Surrogate-model predictions

{"formula": "zinc-blende BAs", "case": "one Zn atom in place of a host B atom paired with the Ti_B substitutional defect at nearest-neighbour distance", "xc": "ML-HSE06", "remark": "shallow levels aren't counted", "position of the 0/-1 level above the VBM [eV]": 1.5}
{"formula": "bulk 2H-WS2", "case": "single H interstitial paired with an extra O atom between lattice sites at nearest-neighbour distance", "xc": "estimated HSE06", "neutral binding energy [eV]": 0.62}
{"formula": "cubic Y2O3", "case": "In replacing an Y atom next to a Zr atom occupying an Y site", "xc": "ML-predicted HSE06", "fixed-charge binding energy for In_Y(-1) + Zr_Y(0) → In_Y–Zr_Y(-1) [eV]": 0.56}
{"formula": "zinc-blende GaP", "case": "N_P-V_P pair carrying total charge +3", "xc": "surrogate r2SCAN", "kinetic barrier to long-range diffusion [eV]": 2.3}
{"formula": "HfO2", "sg": "Pca21", "case": "Lu on Hf's site next to interstitial Na", "xc": "ML-estimated HSE06", "pair binding energy for a Fermi level at mid-gap [eV]": 0.27}
{"formula": "bulk hexagonal BN", "case": "F_i-Fe_i complex", "xc": "ML-HSE06", "charge-neutral pair binding energy [eV]": 4.41}
{"formula": "C", "sg": "Fd-3m", "case": "Al on C's site next to Sc on C's site", "xc": "estimated HSE06", "complex binding energy for total charge 0 [eV]": 3.78}
{"formula": "4H-SiC", "case": "nearest-neighbour pair of substitutional I on the C site and Ta at a site normally held by C", "xc": "ML-predicted HSE06", "remark": "shallow levels aren't counted", "thermodynamic charge transition level (+2/0) from the valence band [eV]": 2.35}
{"formula": "α-Al2O3", "case": "B on Al's site next to Si on O's site", "xc": "surrogate HSE06", "binding energy of the complex formed via B_Al(0) + Si_O(+6) → B_Al–Si_O(+6) [eV]": 2.89}
{"formula": "β-Ga2O3", "sg": "C2/m", "case": "As on O's site next to Ge on Ga's site", "xc": "ML-HSE06", "remark": "shallow levels aren't counted", "ε(+1/0) measured down from the conduction band edge [eV]": 2.13}
{"formula": "monoclinic ZrO2", "sg": "P21/c", "case": "In_Zr-Mg_Zr pair", "xc": "estimated HSE06", "binding energy for In_Zr(-1) + Mg_Zr(0) → In_Zr–Mg_Zr(-1) [eV]": 0.47}
{"formula": "cubic InP", "sg": "F-43m", "case": "Co_i interstitial beside chlorine substituting for phosphorus", "xc": "ML-estimated HSE06", "remark": "shallow levels aren't counted", "position of the +3/+1 level above the VBM [eV]": 0.65}
{"formula": "2H-MoS2", "case": "one Ga atom in place of a host Mo atom next to a single Sc atom replacing Mo", "xc": "ML-predicted HSE06", "charge-neutral pair binding energy [eV]": 0.42}
{"formula": "diamond cubic Si", "sg": "Fd-3m", "case": "interstitial C next to interstitial vanadium (V, which isn't a vacancy)", "xc": "estimated HSE06", "pair binding energy (isolated defects minus complex) for neutral pair from neutral constituents [eV]": 2.29}
{"formula": "Au", "sg": "Fm-3m", "case": "Co migration by the vacancy mechanism, fcc, on Au's site, paired with a vacancy of Au", "xc": "ML-predicted r2SCAN", "activation energy for migration [eV]": 0.69}
{"formula": "sphalerite ZnTe", "case": "complex of a nitrogen atom occupying a tellurium lattice site and vanadium at an interstitial site", "xc": "estimated HSE", "pairing energy (N_Te⁻ + vanadium_i⁺ -> (N_Te–vanadium_i)⁰, energy released on pairing) [eV]": 0.98}
{"formula": "zinc-blende GaAs", "case": "Ca at a site normally held by Ga next to a single As atom replacing Ga", "xc": "ML-HSE06", "remark": "shallow levels aren't counted", "thermodynamic charge transition level (+1/0) from the valence band [eV]": 0.79}
{"formula": "Al", "sg": "Fm-3m", "case": "Ti_Al–V_Al pair, fcc", "xc": "ML-predicted r2SCAN", "migration barrier [eV]": 1.38}
{"formula": "alpha-quartz GeO2", "sg": "P3121", "case": "substitutional titanium on the germanium sublattice paired with a germanium vacancy", "xc": "ML-HSE06", "binding energy in the neutral charge state [eV]": 1.07}
{"formula": "HfZrO4", "sg": "Pc", "case": "C_O-Si_Zr pair, an ordered alloy", "xc": "ML-HSE06", "remark": "shallow levels aren't counted", "thermodynamic +4/+2 level above the valence band [eV]": 3.02}
{"formula": "wurtzite AlN", "case": "complex of Zr substituting for Al and an extra, interstitial Al atom", "xc": "ML-predicted HSE06", "binding energy (positive if they attract) (Zr_Al(+1) + Al_i(+3) → Zr_Al–Al_i(+4)) [eV]": -1.22}
{"formula": "α-quartz SiO2", "sg": "P3221", "case": "C_Si-Fe_i pair", "xc": "surrogate HSE06", "fixed-charge binding energy (q = +1) [eV]": 0.81}
{"formula": "sphalerite ZnSe", "case": "Ni on the Zn site paired with a Na interstitial", "xc": "estimated HSE06", "remark": "shallow levels aren't counted", "ε(+1/0) measured down from the conduction band edge [eV]": 1.02}
{"formula": "InGaZnO4", "sg": "P2/m", "case": "Ca_Ga-Y_Ga pair, an ordered alloy", "xc": "ML-predicted HSE06", "association energy for Ca_Ga(+1) + Y_Ga(0) → Ca_Ga–Y_Ga(+1) [eV]": 0.22}
{"formula": "rock-salt MgO", "case": "Al occupying one Mg site and Te on the O sublattice side by side", "xc": "ML-HSE06", "pair binding energy at total charge +1 [eV]": 0.44}
{"formula": "bixbyite In2O3", "sg": "Ia-3, No. 206", "case": "interstitial vanadium next to interstitial Cl", "xc": "ML-estimated HSE06", "pair binding energy (EF at the CBM, positive if bound) [eV]": 0.1}
{"formula": "β-Si3N4", "sg": "P63/m", "case": "nearest-neighbor pair of a Na_i interstitial and Ge on the Si site", "xc": "ML-estimated HSE06", "remark": "shallow levels aren't counted", "transition level above valence band (-1/-3) [eV]": 5.74}
{"formula": "hafnon (HfSiO4)", "case": "zirconium replacing a silicon atom beside phosphorus on the hafnium site", "xc": "ML-estimated HSE06", "remark": "shallow levels aren't counted", "-3/-5 thermodynamic level (from VBM) [eV]": 6.93}
{"formula": "wurtzite GaN", "case": "Ag_Ga-Ca_Ga complex", "xc": "estimated HSE06", "complex binding energy with E_F at the conduction band's bottom [eV]": -0.83}
{"formula": "wurtzite ZnO", "case": "calcium on the zinc site paired with tin at a zinc site", "xc": "ML-HSE06", "fixed-charge binding energy (q = +1) [eV]": 0.03}
{"formula": "α-SnO", "sg": "P4/nmm", "case": "nearest-neighbour configuration of a vacancy left by a missing Sn atom and Sr at a site normally held by Sn", "xc": "ML-predicted HSE06", "binding energy (positive if they attract) (Sr_Sn(0) + v_Sn(-2) + h⁺ → Sr_Sn–v_Sn(-1)) [eV]": 0.58}
{"formula": "tetragonal SrTiO3", "case": "Re on Ti's site next to S on O's site", "xc": "estimated HSE06", "fixed-charge binding energy for Re_Ti(+3) + S_O(+4) → Re_Ti–S_O(+7) [eV]": -0.52}